Surrogate-model predictions

1. Bi2O2S (110) covered by Bi4Se3 (0001): ML-r2SCAN+rVV10 (remark: this method failed a lab check: work of separation) work of separation 0.32 J/m²
2. P21/m Ir4Si5(001) on Fm-3m LaH2(111): ML-r2SCAN+rVV10 work of separation 2.49 J/m²
3. P6/mmm ZrB2(11-20) on Pnma CaTiO3(010): ML-r2SCAN+rVV10 (remark: this method failed a lab check: work of separation) work of separation 2.33 J/m²
4. K3OI (100) covered by TaIr3 (100): ML-r2SCAN+rVV10 (remark: this method failed a lab check: work of separation) work of separation 2.63 J/m²
5. anti-rutile-structured Ti2N (111)–Hf (0001) interface: ML-r2SCAN+rVV10 (remark: this method has passed no lab check, and failed one on pairs that react) work of separation 3.63 J/m²
6. Ta (111) covered by Bi2Ru2O7 (111): ML-r2SCAN+rVV10 work of separation 4.75 J/m²
7. Sb (0001) covered by V (110): ML-r2SCAN+rVV10 work of separation 1.97 J/m²
8. NiSi (001) covered by ZrSiS (001): ML-r2SCAN+rVV10 work of separation 1.22 J/m²
9. CaZrO3 (100) covered by Ca2SnO4 (101): ML-r2SCAN+rVV10 work of separation 1.38 J/m²
10. Pt5Se4 (001) covered by ScB2 (10-11): ML-r2SCAN+rVV10 work of separation 2.02 J/m²
11. P42/mnm Ti2N(210) on P63/mmc WS2(0001): ML-r2SCAN+rVV10 (remark: this method failed a lab check: work of separation) work of separation 1.86 J/m²
12. Pnma IrSi(101) on I4122 CdAs2(100): ML-r2SCAN+rVV10 (remark: this method failed a lab check: work of separation) work of separation 1.43 J/m²
13. FeSn (10-10) covered by SrRuO3 (010): ML-r2SCAN+rVV10 work of separation 2.14 J/m²
14. Ag3Sn (001) covered by Nb (110): ML-r2SCAN+rVV10 work of separation 2.89 J/m²
15. Pm-3m Ti3AlC(100) on Fm-3m LiF(100): ML-r2SCAN+rVV10 (remark: this method failed a lab check: work of separation) work of separation 1.11 J/m²
16. Pm-3m Na3OCl(110) on R-3c LaAlO3(10-14): ML-r2SCAN+rVV10 work of separation 0.94 J/m²
17. AlAs (110) covered by Be (0001): ML-r2SCAN+rVV10 (remark: this method failed a lab check: work of separation) work of separation 1.35 J/m²
18. Fe (110) covered by Ag (110): ML-r2SCAN+rVV10 work of separation 2.74 J/m²
19. P63/mmc Sr(0001) on F-43m GaSb(110): ML-r2SCAN+rVV10 (remark: this method failed a lab check: work of separation) work of separation 1.45 J/m²
20. Sc-terminated aluminium diboride-structured ScB2 (0001)–Ru (0001) interface: ML-r2SCAN+rVV10 (remark: this method has passed no lab check, and failed one on pairs that react) work of separation 4.57 J/m²
21. Pm-3m YMg(100) on P6422 TaSi2(10-11): ML-r2SCAN+rVV10 work of separation 3.17 J/m²
22. Pmc21 AlGaN2(100) [wurtzite (11-20)] on Fm-3m MgS(100): ML-r2SCAN+rVV10 work of separation 2.39 J/m²
23. I4/m Ti5Se4(100) on R-3m NiBr2(0001): ML-r2SCAN+rVV10 (remark: this method failed a lab check: work of separation) work of separation 0.26 J/m²
24. trigonal GeO2 (10-11) covered by FeCo (110): ML-r2SCAN+rVV10 (remark: this method failed a lab check: work of separation) work of separation 2.07 J/m²